Estimates, from a fitted model

For each compound: ML-estimated highest zone-center phonon frequency [cm⁻¹]; ML-estimated volume per atom [Å³ per atom]; ML-estimated coefficient of thermal conductivity [W/(cm K)]; ML-estimated shear modulus [GPa]
OCuRe2 | 460 12.73 0.20 92
In3AsP2 | 320 26.2 0.18 32.5
Sr4La3HfAl3O15 | 770 13.37 0.021 74
NiIn2O4 | 660 12.01 0.071 60
CsRb5Ti2NiO8 | 810 19.90 0.009 16.4
tetragonal Hf0.93Zr0.07SiO4 (No. 141) | 1000 10.79 0.11 113
Cs8Ca2SiI16 | 230 48.4 0.0032 5.2
Sb2SiZn | 350 27.0 0.13 33.2
Cs6LaMnI6Cl5 | 210 42.9 0.0045 6.8
ZrBiSF5 | 580 15.88 0.011 26.1
Cd0.82Be0.18Te | 420 31.2 0.017 16.5
trigonal Sm1.8Gd0.2O3 (No. 164) | 580 15.46 0.026 60
Li12Zn2Cr2NiO12 | 710 8.83 0.027 68
Sn0.9Si0.1 | 250 28.4 0.27 21.5
K2BeBH7 | 2300 12.28 0.023 12.1
I-42d AgIn0.97Ga0.03Se2 | 230 27.2 0.009 13.8
tetragonal Ge2O7SSr2 (No. 113) | 990 15.46 0.017 32.4
K2Pt0.4Pd0.6Cl4 | 340 28.2 0.009 8.5
CePSe3 | 380 25.7 0.012 21.1
Rb2NaYCl6 | 290 29.7 0.010 10.6
ZrCo4Ga12 | 310 15.27 0.10 71
La2ZrMg3Se2S6 | 380 22.9 0.011 32.5
MnAl2Cr2F14 | 700 11.94 0.029 48.2
La0.6Lu0.4As | 200 26.3 0.021 45.4